Estimated by a model fitted to DFT

With ML-estimated r²SCAN+rVV10, we obtain for P6/mmm TiB2(10-12) on Fm-3m SrS(100) (remark: this method failed a lab check: work of separation) a work of separation per unit area of 1.42 J/m2.
With ML-estimated r²SCAN+rVV10, we obtain for a Zr3Al3C5(0001)/TiRu(110) junction a work of separation per unit area of 3.3 J/m2.
With ML-estimated r²SCAN+rVV10, we obtain for a film of Nb(110) on VSi2(11−21) (remark: this method has passed no lab check, and failed one on pairs that react) an interface separation energy of 4.11 J/m2.
Calculations on P6/mmm YGa2(0001) on Pnnm Ti2Se(100) with ML-estimated r²SCAN+rVV10 yield a work of separation per unit area of 2.61 J/m2.